| Crystal | Functional | Interface distance d_int [Å] |
|---|---|---|
| Pt3Sn(111) on YF3(001) (β-YF3 structure) | ML-r2SCAN+rVV10 | 2.3 |
| rutile-type RuO2(100) covered by In(101) | ML-r2SCAN+rVV10 | 1.4 |
| NiAl(110) on MoO2(010) (tugarinovite structure) | ML-r2SCAN+rVV10 | 1.4 |
| rutile-type IrO2(101) covered by RuAl(110) | ML-r2SCAN+rVV10 | 1.4 |
| CuPd(110) on AlPO4(10−12) (berlinite structure) | ML-r2SCAN+rVV10 | 1.9 |
| olivine-type Mg2SiO4(100) covered by CuZn(110) | ML-r2SCAN+rVV10 | 2.2 |
| WC-terminated ζ-Fe2N-type W2C(110) covered by Au(001) | ML-r2SCAN+rVV10 | 1.6 |
| CuPd(110) on GaPO4(01−12) (berlinite structure) | ML-r2SCAN+rVV10 | 1.9 |
| rock salt-type ZrN(001) covered by Pd(111) | ML-r2SCAN+rVV10 | 2.4 |
| antifluorite-type Na2O(110) covered by Hf(0001) | ML-r2SCAN+rVV10 | 2.1 |
| orthorhombic perovskite-type CaZrO3(001) covered by K(110) | ML-r2SCAN+rVV10 | 2.1 |
| Ta-terminated TaN(0001) (ε-TaN type) covered by Pt(001) | ML-r2SCAN+rVV10 | 1.9 |
| Ga(010) on N-ended Ta2N(−12−11) (ε-Fe2N structure) | ML-r2SCAN+rVV10 | 1.1 |
| HfO2(−111) (baddeleyite type) covered by Al3Sc(111) | ML-r2SCAN+rVV10 | 1.5 |
| C49-type ZrSi2(111) covered by Tl(0001) | ML-r2SCAN+rVV10 | 2.2 |
| baryte-type BaSO4(001) covered by Re(0001) | ML-r2SCAN+rVV10 | 2.3 |